Estimated by a model fitted to DFT

Within ML-HSE06, the Fe interstitial next to the Be-on-B substitution in cubic BAs (space group F-43m) (remark: shallow levels aren't counted) is found to have a 0/-1 level below the conduction band minimum of 0.31 eV.

The nearest-neighbour configuration of the Ca_Ga substitutional defect and Mo on the Ga sublattice in β-Ga2O3 was studied in ML-estimated HSE06 (remark: shallow levels aren't counted), where its +1/0 transition level relative to the CBM (downward) equals 1.74 eV.

Within ML-HSE06, a molybdenum atom occupying a gallium site next to a nitrogen vacancy in wurtzite GaN (remark: shallow levels aren't counted) is found to have a +1/0 thermodynamic level below the CBM of 0.99 eV.

Within ML-estimated HSE06, N on F's site next to interstitial F in fluorite CaF2 (remark: shallow levels aren't counted) is found to have a -1/-2 level below the conduction band minimum of 4.42 eV.